Rough figures, taken from calculations and perturbed at random

{"formula": "corundum Al2O3", "sg": "R-3c", "case": "potassium hopping between interstitial positions, +1 charge state", "xc": "approximate r²SCAN", "migration barrier (within the (0 0 1) plane) [eV]": 2.93}
{"formula": "HfO2", "sg": "Pca2_1", "case": "N_O–Si_Hf center", "xc": "approximate HSE", "binding energy (positive if they attract) (between neutral defects) [eV]": 0.53}
{"formula": "4H-SiC", "case": "Mg_Si–Ti_Si center", "xc": "approximate HSE", "binding energy (positive if they attract) (between neutral defects) [eV]": 0.37}
{"formula": "rhombohedral LaAlO3", "sg": "R-3c", "case": "tin hopping between interstitial positions, +4 charge state", "xc": "approximate r²SCAN", "remark": "In r2SCAN a form with the displaced host atom further from the guest, or the host further rearranged, lies up to 0.5 eV below the lowest compact form", "migration barrier (in all three dimensions) [eV]": 3.1}
{"formula": "alpha-quartz GeO2", "case": "N_O–Si_Ge center", "xc": "approximate HSE", "binding energy (positive if they attract) (N_O(0) + Si_Ge(0) → N_O–Si_Ge(0)) [eV]": -0.24}
{"formula": "wurtzite GaN", "sg": "P6_3mc", "case": "S_N–V_Ga center", "xc": "approximate HSE", "remark": "S_N–v_Ga can rearrange into a lower defect", "binding energy (positive if they attract) (S_N(+1) + v_Ga(-3) → S_N–v_Ga(-2)) [eV]": 3.04}
{"formula": "hexagonal La2O3", "sg": "P-3m1", "case": "lanthanum-vacancy-assisted migration of lanthanum-site yttrium, -3 charge state", "xc": "approximate r²SCAN", "migration barrier (within the (0 0 1) plane) [eV]": 2.14}
{"formula": "diamond-cubic Ge", "sg": "Fd-3m", "case": "indium hopping between interstitial positions, +1 charge state", "xc": "approximate r²SCAN", "migration barrier (in all three dimensions) [eV]": 1.18}
{"formula": "3C-GaP", "case": "N_P–Si_Ga center", "xc": "approximate HSE", "transition level above valence band (+1/0) [eV]": 1.46}
{"formula": "ZrO2", "sg": "P21/c", "case": "Ge migration by the vacancy mechanism, monoclinic, on Zr's site, paired with a vacancy of Zr, charge -4", "xc": "approximate HSE", "migration barrier (along [0 0 1]) [eV]": 2.92}
{"formula": "β-Ga2O3", "sg": "C2/m", "case": "Mg on Ga's site next to Zn on Ga's site", "xc": "approximate HSE", "binding energy (positive if they attract) (Fermi level at the conduction band's bottom) [eV]": -0.54}
{"formula": "cubic diamond (C)", "case": "N_C–V_C center", "xc": "approximate HSE", "binding energy (positive if they attract) (N_C(-1) + v_C(-1) → N_C–v_C(-2)) [eV]": 3.77}
{"formula": "Si2N2O", "sg": "Cmc21", "case": "C on N's site next to P on Si's site", "xc": "approximate HSE", "binding energy (positive if they attract) (between neutral defects) [eV]": 4.35}
{"formula": "fcc Pt", "sg": "Fm-3m", "case": "platinum-vacancy-assisted migration of platinum-site germanium", "xc": "approximate r²SCAN", "migration barrier (in all three dimensions) [eV]": 1.09}
{"formula": "wurtzite BeO", "case": "V_Be–V_Be center", "xc": "approximate HSE", "remark": "v_Be–v_Be(-4) may not be converged; v_Be–v_Be can rearrange into a lower defect", "binding energy (positive if they attract) (Fermi level at the conduction band's bottom) [eV]": -2.3}
{"formula": "molybdenite (MoS2)", "sg": "P6_3/mmc", "case": "V_S–V_S center", "xc": "approximate HSE", "remark": "v_S–v_S(-3) has its parts in two layers", "binding energy (positive if they attract) (Fermi level at the conduction band's bottom) [eV]": 0.12}